Machine-learning estimates for materials that may not exist

[ML-r2SCAN meta-GGA] Sr5CaRu3H18 (Imm2): me* = 1.13 m₀
[ML-r²SCAN+rVV10] Sc3Ge6Bi4Sb3 (01-13) (P-3m1): surface energy per unit area = 0.68 J m-2